Sr2Rh5Ge2 (P4/mmm)
functional: ML-r2SCAN
imaginary part of the dielectric constant due to interband transitions at 5 eV: 5.76

Mo₃Ag₃S₈ (R3̄m)
functional: ML-r2SCAN
solar absorptance α_s (opaque): 66.5 %

Ca2Pt3O8 (R-3m)
functional: ML-r2SCAN
largest ω_LO among the polar modes: 654 cm⁻¹

InLaBa₂S₅ (Cmc2₁)
functional: ML-r²SCAN+rVV10 shifted to the HSE06 gap
Δn at 589 nm: 0.070

CaAl3C2N (P1), at 300 K
functional: ML-r2SCAN
τ_median of heat-conducting phonons: 10.6 ps

RhPd₈Ca₃ (R3m)
functional: ML-r2SCAN
dielectric loss factor ε″ at 633 nm wavelength: 17.3

CuRa₂H₆ (Pc)
functional: ML-r²SCAN shifted to the HSE06 gap
α_dir(589 nm): 0.0 per μm

amorphous Ge₅₆Se₂₄Al₂₀
functional: ML-r²SCAN+rVV10
remark: a learned potential made the glass
average coordination number: 3.9